Surrogate-model predictions

Formula  Symmetry  Case  Functional  Remark  (0/-) acceptor level above the valence band [eV]
diamond cubic Si  Fd-3m  Ag on Si's site next to S on Si's site  surrogate HSE06  shallow levels aren't counted  0.94